A fitted model's guesses for known or invented materials (not first-principles results).

## MgScZr2C4 (space group Imma), neutral C vacancy, C-rich limit
ML-DFT (r2SCAN) results
defect formation energy: -0.2 eV

## Sc2SiSe (space group R-3m), neutral Se vacancy, Se-rich limit
ML-r2SCAN+rVV10 results
defect formation energy: 4.6 eV

## Hf6Zn4B9 (space group P-3m1), neutral Zn vacancy, Zn-rich limit
ML-DFT (r2SCAN) results
defect formation energy: 0.9 eV

## RbZn4AsP2 (space group P4/mmm), neutral Zn vacancy, Zn-rich
ML-r2SCAN+rVV10 results
defect formation energy: 1.0 eV

## La5RhBi2 (space group Pnma), neutral Bi vacancy, Bi-rich limit
ML-DFT (r2SCAN) results
defect formation energy: 3.8 eV

## Ba2CaHg3S20 (space group Pmm2), neutral Hg vacancy, Hg-rich limit
ML-DFT (r2SCAN) results
defect formation energy: 1.3 eV

## Ca4Al2As2S3 (space group R-3m), neutral S vacancy, S-rich limit
ML-DFT (r2SCAN) results
defect formation energy: 5.5 eV

## PaB2C (space group Cmmm), neutral C vacancy, C-rich limit
ML-DFT (r2SCAN) results
defect formation energy: 2.2 eV

## Al3MoO6 (space group R-3), neutral O vacancy, O-rich limit
ML-r2SCAN+U results
defect formation energy: 6.5 eV

## Cu6ZnAl5 (space group Immm), neutral Cu vacancy, Cu-rich limit
ML-DFT (r2SCAN) results
defect formation energy: 0.2 eV

## Ta4Ni2Pt3 (space group Imm2), neutral Ni vacancy, Ni-rich
ML-DFT (r2SCAN) results
defect formation energy: 1.9 eV

## Sb2Au6N9 (space group Pn-3m), neutral N vacancy, N-rich limit
ML-r2SCAN+rVV10 results
defect formation energy: -0.3 eV

## SrCs2OsO6 (space group P21/c), neutral O vacancy, O-rich limit
ML-DFT (r2SCAN) results
defect formation energy: 1.5 eV

## Sc2Pt2Zn (space group Immm), neutral Sc vacancy, Sc-rich limit
ML-DFT (r2SCAN) results
defect formation energy: 2.8 eV

## Si2P2H7 (space group P-1), neutral Si vacancy, Si-rich limit
ML-DFT (r2SCAN) results
defect formation energy: -0.1 eV

## TaRe3C2 (space group P-6m2), neutral Ta vacancy, Ta-rich limit
ML-DFT (r2SCAN) results
defect formation energy: 4.2 eV

## LiPO3 (space group P21/c), neutral O vacancy, O-rich
ML-r2SCAN+U results
defect formation energy: 4.3 eV

## YMg2Au4Zn (space group R-3m), neutral Mg vacancy, Mg-rich limit
ML-DFT (r2SCAN) results
defect formation energy: 1.5 eV

## η-Zr4Ru2N, neutral N vacancy, N-rich limit
ML-DFT (r2SCAN) results
defect formation energy: 4.0 eV

## Sr5Ag2O8 (space group I4/mmm), neutral O vacancy, O-rich
ML-r2SCAN+rVV10 results
defect formation energy: 1.8 eV

## Mg15ZnS16 (space group Cmm2), neutral S vacancy, S-rich limit
ML-r2SCAN+rVV10 results
defect formation energy: 4.6 eV

## Na4CuAgAs2 (space group C2/m), neutral Ag vacancy, Ag-rich limit
ML-r2SCAN+rVV10 results
defect formation energy: 1.2 eV

## Nb2GeS10 (space group P21212), neutral Nb vacancy, Nb-rich
ML-r2SCAN+rVV10 results
defect formation energy: 5.7 eV

## MgSe2 (space group R-3m), neutral Mg vacancy, Mg-rich limit
ML-r2SCAN+rVV10 results
defect formation energy: 4.6 eV